Predictions of a model fitted to DFT for materials that may not exist.

* barium calcium tungstate (I4/m), La_Ca defect, in the growth that favours it most: ML-r²SCAN with HSE06 band edges (remark: further charges may be stable) midgap formation energy -1.23 eV
* Ir(111) on TeO2(100) (paratellurite structure): ML-r²SCAN+rVV10 with HSE06 band edges Φ_Bn 2.24 eV
* Hf2N2S (I-43d): ML-r²SCANh low-frequency dielectric constant 23.0
* Ga2CO (Pna21), (100) surface: ML-RPBE O adsorption energy (RPBE) 1.15 eV
* Sc2CrZrS6 (R3), (0001) surface: ML-DFT (r2SCAN) surface energy γ 0.52 J/m^2
* SnBaSi3O9 (P-6c2), Mo_Sn defect, in the growth that favours it most: ML-r²SCAN with HSE06 band edges (remark: further charges may be stable) midgap formation energy 0.33 eV
* Ir(111)/In2O3(110) (bixbyite structure) interface: ML-r²SCAN+rVV10 with HSE06 band edges Φ_Bn 0.13 eV
* Al2Ni2PdRh (R-3m): ML-DFT (r2SCAN) formation energy -0.64 eV per atom
* Au5Ag10Ni12Cu6In3 (Cmmm), (100)-oriented surface: ML-DFT (r2SCAN) electron work function 4.59 eV
* amorphous Si-Y-Al-O-N (cation ratio Si:Y:Al = 63:26:11, N/(N+O) = 0.21): ML-hybrid DFT (HSE06) (remark: a learned potential made the glass) predicted band gap E_g including band-tail states 4.74 eV
* Mg3CrO6 (P21/c), (010) surface: ML-DFT (r2SCAN) surface energy γ 0.96 J/m^2
* BiHgKS3 (Pc): ML-r²SCAN+rVV10 conduction-band effective mass 0.47 m_e
* SrLaZnMg (F-43m): ML-DFT (r2SCAN) formation energy -0.14 eV per atom
* benitoite-type MgKP3O9, N_O defect: ML-hybrid DFT (HSE06) (remark: further charges may be stable) (0/−) charge transition level above the VBM 2.21 eV
* BiAuO3 (R-3c), (11-26)-oriented surface: ML-DFT (r2SCAN) surface energy γ 0.39 J/m^2
* Ta (Im-3m), dilute Ag solute: ML-DFT (r2SCAN) solution enthalpy referenced to the pure solute element 1.00 eV
* zinc diphosphide (P43212), Al_Zn defect: an ML model of the study of a defect (r²SCAN, against HSE06's band edges) (remark: further charges may be stable) defect formation energy at mid-gap under the most favorable growth conditions 0.42 eV
* BaTi4P8 (Cmmm): ML-hybrid DFT (HSE06) predicted band gap 0.00 eV
* YF3 (Pnma), Pd on Y's site: an ML model of the study of a defect (r²SCAN, against HSE06's band edges, with one trapped carrier's self-interaction removed) (remark: further charges may be stable) defect formation energy at mid-gap under the most favorable growth conditions 0.33 eV
* (P,Li)O_x-inserted amorphous SiO2/HfO2 at a cation dose of 3.6×10¹⁴ cm⁻² (50% P, 50% Li): ML-DFT (r2SCAN) (remark: a learned potential made the glass; this method failed a lab check; the HfO2 is largely crystalline) ΔV_T -0.745 V
* AlGaAs2(100) [zincblende (110)] contacted by CoSi2(111): ML-r²SCAN+rVV10 with HSE06 band edges (remark: this method failed a lab check) Φ_Bn 0.76 eV
* Ga4InAg (C2/m), (001)-oriented surface: ML-DFT (r2SCAN) surface energy γ 0.51 J/m^2
* Rh2NiCo3Mn6 (Immm): ML-DFT (r2SCAN) ρ(300 K) 19.6 uOhm cm
* IrBaGe3 (I4/mmm), neutral v_Ba defect, Ba-rich: ML-DFT (r2SCAN) formation energy 3.71 eV